Surrogate-model predictions

formula & theory & remark & work of separation [J/m²] \\
\hline
hexagonal NbAu$_2$ (10$\bar{1}$1)/tetragonal TiAl (110) & ML-r2SCAN+rVV10 & - & 3.4 \\
LiCoO2(10-14)/Mg2NF(100) & ML-r2SCAN+rVV10 & - & 1.14 \\
cubic Co$_2$FeAl (110)/cubic SrHg (110) & ML-r2SCAN+rVV10 & - & 2.17 \\
cubic Fe$_3$Al (110)/monoclinic Gd$_3$BiO$_3$ (100) & ML-r2SCAN+rVV10 & this method failed a lab check: work of separation & 2.28 \\
P-6m2 MoP(0001) on R-3m PtCoO2(0001) & ML-r2SCAN+rVV10 & - & 6.58 \\
Pbcn W2C(010) on Fm-3m SrF2(111) & ML-r2SCAN+rVV10 & this method failed a lab check: work of separation & 1.08 \\
monoclinic Ni$_3$Sn$_4$ (001)/cubic LiAlSi (110) & ML-r2SCAN+rVV10 & this method failed a lab check: work of separation & 1.69 \\
tetragonal SnO$_2$ (101)/trigonal SrSb$_2$O$_6$ (10$\bar{1}$1) & ML-r2SCAN+rVV10 & - & 2.01 \\
Cmcm YGe(001) on R-3 Mo3Te4(10-11) & ML-r2SCAN+rVV10 & - & 1.22 \\
cubic TaC (100)/tetragonal Ti$_5$Se$_4$ (110) & ML-r2SCAN+rVV10 & - & 1.16 \\
hexagonal Sr (10$\bar{1}$1)/orthorhombic NiB (010) & ML-r2SCAN+rVV10 & - & 1.93 \\
rhombohedral Bi (01$\bar{1}$5)/cubic ScPt (111) & ML-r2SCAN+rVV10 & - & 1.74 \\
Pnma Cr3C(010) on P63/mmc V2AlC(0001) & ML-r2SCAN+rVV10 & - & 6.19 \\
tetragonal MoSi$_2$ (101)/cubic SmRh (100) & ML-r2SCAN+rVV10 & - & 4.42 \\
P-62m NaO(0001) on P21/m V2O5(001) & ML-r2SCAN+rVV10 & - & 1 \\
cubic Co$_2$MnSi (111)/tetragonal Sn (101) & ML-r2SCAN+rVV10 & - & 3.12 \\